This document contains no calculations or measurements, only machine-learned estimates of what each named method would give. Some random noise has been added.

Within estimated hybrid DFT (HSE06), the complex binding energy (energy released on pairing) for neutral pair from neutral constituents for a defect pair of a tellurium vacancy and an interstitial scandium atom (V_{Te}–Scᵢ) in CdTe comes to about 1.47 eV.
Modelling the first-neighbour pair formed by substitutional Cr on the Mo site and one Co atom adsorbed on the sheet in 1L-MoSe₂ with estimated hybrid DFT (HSE06), one finds that the pair dissociation energy (energy needed to split the neutral pair into isolated neutral defects) is about 2.01 eV.
What does estimated hybrid DFT (HSE06) give for the binding energy (isolated defects minus complex) for neutral defects of the Agᵢ-Ag_Mo complex in 2H-MoS₂ (P6₃/mmc, No. 194)? about 1.4 eV.
Based on estimated hybrid DFT (HSE06), the Eb for neutral defects (positive means attraction) for the complex formed by Ag at an interstitial site and Zn at an interstitial site (Ag_i–Zn_i) in C-type Sc2O3 is estimated at -0.1 eV.
For the cobalt-hydrogen pair (Co(Zr)–H(i)) in monoclinic zirconium dioxide (P21/c), the estimated hybrid DFT (HSE06) binding energy Eb for neutral defects (> 0 is attractive) is about 4.7 eV.
Entry for Si substituting for Se next to Ge at a site normally held by Mo in 1L-MoSe₂: estimated hybrid DFT (HSE06) neutral binding energy (referenced to the two isolated neutral defects, positive if pairing is favoured) = 1.61 eV.
